Machine-learning estimates, not calculations

2H-tungsten diselenide, (B_{W} + Cl_{Se}) complex by ML-HSE06 => binding energy for B_{W}^{-} + Cl_{Se}^{+} ⇌ (B_{W}–Cl_{Se})^{0} (positive means attraction) 0.93 eV
monoclinic zirconium dioxide (P2_1/c, monoclinic), (C_{O} + Mn_{Zr}) complex by ML-predicted HSE06 => binding energy for C_{O}^{3+} + Mn_{Zr}^{2-} ⇌ (C_{O}–Mn_{Zr})^{+} (positive means attraction) 2.82 eV
c-indium(III) oxide, (W_{In} + Mn_{i}) complex by surrogate HSE06 => binding energy for W_{In}^{3+} + Mn_{i}^{0} + e⁻ ⇌ (W_{In}–Mn_{i})^{2+} (positive means attraction) 0.64 eV
cubic BAs (F-43m), Se on As's site next to interstitial H by surrogate HSE06 => binding energy for Fermi energy at mid-gap (positive means attraction) 1.12 eV
aluminum arsenide (AlAs), (Te_{As} + N_{i}) complex by surrogate HSE06 => binding energy for neutral pair from neutral constituents (positive means attraction) 1.85 eV
diamond cubic Si (Fd-3m), As on Si's site next to interstitial Na by ML-estimated HSE06 => binding energy for Fermi energy at mid-gap (positive means attraction) -0.46 eV
rhombohedral perovskite LAO, (Mg_{La} + S_{O}) complex by estimated HSE06 => binding energy for Mg_{La}^{-} + S_{O}^{6+} ⇌ (Mg_{La}–S_{O})^{5+} (positive means attraction) 2.55 eV
aluminum nitride (AlN), (Ag_{Al} + Li_{i}) complex by ML-estimated HSE06 => binding energy for Ag_{Al}^{0} + Li_{i}^{+} ⇌ (Ag_{Al}–Li_{i})^{+} (positive means attraction) 0.54 eV
ordered Hf0.5Zr0.5O2 (Pc, monoclinic), (Fe_{Zr} + Si_{Hf}) complex, an ordered alloy by ML-predicted HSE06 => binding energy for Fe_{Zr}^{2-} + Si_{Hf}^{2-} ⇌ (Fe_{Zr}–Si_{Hf})^{4-} (positive means attraction) -0.24 eV
monoclinic gallium(III) oxide, (V_{O} + Li_{i}) complex by ML-predicted HSE06 => binding energy for V_{O}^{0} + Li_{i}^{+} ⇌ (V_{O}–Li_{i})^{+} (positive means attraction) 0.17 eV
anatase (titanium dioxide), (Si_{Ti} + Sr_{Ti}) complex by estimated HSE06 => binding energy for Si_{Ti}^{0} + Sr_{Ti}^{2-} ⇌ (Si_{Ti}–Sr_{Ti})^{2-} (positive means attraction) 0.38 eV
alpha-aluminum oxide (R-3c, rhombohedral), (Be_{Al} + P_{O}) complex by ML-estimated HSE06 => binding energy for Be_{Al}^{-} + P_{O}^{+} ⇌ (Be_{Al}–P_{O})^{0} (positive means attraction) 1.32 eV